Estimated by a model fitted to DFT

4H-carborundum (P63mc, #186), defect pair of Ge at the C position and the Si self-interstitial (Ge_{C}–Si_{i}) | ML-predicted HSE (remark: shallow levels aren't counted) | (−/0) thermodynamic transition level above the valence band edge 3.02 eV